# Output of a DFT surrogate (not calculations)

When a pair of Pt_Mn and Mn_Pt antisite defects in platinum manganese (P4/mmm, No. 123) (charge: 0) is calculated with ML-r²SCAN, the energy to exchange two nearby atoms is 1.63 eV.
We ran ML-r2SCAN+rVV10 with HSE06 band edges on I4/mmm In(101) on I4/mmm Ba3In2O6(001) (remark: this method failed a lab check) and found that its electron barrier is -0.33 eV.